tetragonal InZn2AgTe4 [I-42m, #121], vacancy on the silver sublattice (V_Ag)
functional: ML-DD-RSH-CAM
remark: further charges may be stable
trap depth E_c − E_t (0/-): 1.6 eV